Estimates, from a fitted model

For each compound: ML-estimated band gap [electronvolts]; ML-estimated melting point [kelvins]; ML-estimated formation enthalpy [eV per atom]; ML-estimated highest phonon frequency [meV]; ML-estimated microhardness [GPa]
YB(SbS4)2 is 2.00, 970, -0.68, 93.9, 2.2
Y2Ge2Se7 is 1.64, 1222, -1.1, 38.1, 2.4
RbSmSiSe4 is 2.60, 1258, -1.4, 51.6, 2.1
PbBi0.3Sb1.7Te4 is 0.22, 845, -0.20, 18.9, 0.52
LiSb3MnS6 is 1.34, 910, -0.59, 45.3, 1.1
LiBr0.33Cl0.67 is 8.03, 827, -2.0, 28.2, 0.32
Eu3.88Er0.12Si3S6O6 is 2.13, 1544, -2.5, 94.7, 4.9
RhCeS3 [Pnma] is 0.81, 1618, -1.5, 44.0, 4.1